Surrogate-model predictions

We ran surrogate HSE06 on a complex of a carbon dopant on a silicon site and a fluorine dopant on a silicon site in zinc-blende SiGe (F-43m) (an ordered alloy) and found that its complex binding energy for Fermi level in the middle of the gap (positive if bound) is 0.47 eV.
When Pd migration by the interstitial mechanism in SnO2 (P42/mnm) (rutile, charge +4) is calculated with ML-r²SCAN, the migration barrier is 1.64 eV.
When a complex of an iron dopant on a gallium site and a manganese dopant on a gallium site in wurtzite gallium(III) nitride (P6<sub>3</sub>mc) is calculated with estimated HSE06, the complex binding energy for Fe<sub>Ga</sub><sup>0</sup> + Mn<sub>Ga</sub><sup>+1</sup> → (Fe<sub>Ga</sub>-Mn<sub>Ga</sub>)<sup>+1</sup> (positive if bound) is 0.28 eV.
We ran ML-HSE06 on a complex of a lutetium dopant on a tungsten site and a magnesium dopant on a tungsten site in 2H-tungsten diselenide and found that its complex binding energy for Lu<sub>W</sub><sup>0</sup> + Mg<sub>W</sub><sup>0</sup> → (Lu<sub>W</sub>-Mg<sub>W</sub>)<sup>0</sup> (positive if bound) is 1.31 eV.
When Mn<sub>i</sub> migration in tetragonal stannous oxide (P4/nmm) (q=+1) is calculated with ML-estimated HSE06, the migration barrier is 0.72 eV.
We ran estimated HSE06 on a complex of a sulfur dopant on an oxygen site and a hydrogen interstitial defect in α-aluminum oxide and found that its complex binding energy for neutral defects (positive if bound) is 0.07 eV.
When Ti<sub>i</sub> migration in zircon-type ZrSiO<sub>4</sub> (I4<sub>1</sub>/amd) (q=+3) is calculated with ML-estimated r²SCAN, the migration barrier is 0.59 eV.
We ran estimated HSE06 on a complex of a selenium dopant on an oxygen site and an yttrium dopant on a zirconium site in baddeleyite (zirconium dioxide) (remark: shallow levels aren't counted) and found that its (+3/+1) transition level below the conduction band is 4.09 eV.
When As on N's site next to Cd on Al's site in wurtzite AlN (P63mc) is calculated with estimated HSE06 (remark: shallow levels aren't counted), the acceptor ionization energy (0/-1) is 2.33 eV.
We ran surrogate HSE06 on V<sub>Si</sub>-mediated Ag<sub>Si</sub> diffusion in diamond-cubic silicon (Fd-3m) (q=0) and found that its migration barrier is 1.61 eV.
We ran ML-HSE06 on a complex of a germanium dopant on a tungsten site and a sodium dopant on a tungsten site in tungstenite (tungsten disulphide) (P6<sub>3</sub>/mmc) (remark: shallow levels aren't counted) and found that its acceptor ionization energy (0/-1) is 0.04 eV.
When Ag on Ga's site next to interstitial Na in zinc-blende GaAs (F-43m) is calculated with ML-estimated HSE06, the complex binding energy for Ag<sub>Ga</sub><sup>-1</sup> + Na<sub>i</sub><sup>+1</sup> → (Ag<sub>Ga</sub>-Na<sub>i</sub>)<sup>0</sup> (positive if bound) is 0.52 eV.